ML estimates for real and hypothetical materials (not simulated directly).

We ran ML-r2SCAN on Li5AlMo4O16 (space group C2/c) and found that its CBM effective mass is 12.6 m0.

We ran ML-r2SCAN+rVV10 on C8F12Cl4Se (space group No. 2) and found that its CBM effective mass is 6.4 m0.

We ran ML-r2SCAN+rVV10 on C4H14N12O2 (space group No. 14) and found that its CBM effective mass is 7.6 m0.

When C14H4N2O8Ra2 (space group No. 15) is calculated with ML-r2SCAN+rVV10, the CBM effective mass is 5.5 m0.